Machine-learning estimates, not calculations

[surrogate HSE06] monoclinic Ga2O3, In at the Ga position adjacent to Li at the Ga position: association energy (energy cost of separating the pair) for In_{Ga}^0 + Li_{Ga}^0 → (In_{Ga}-Li_{Ga})^0 = 0.08 eV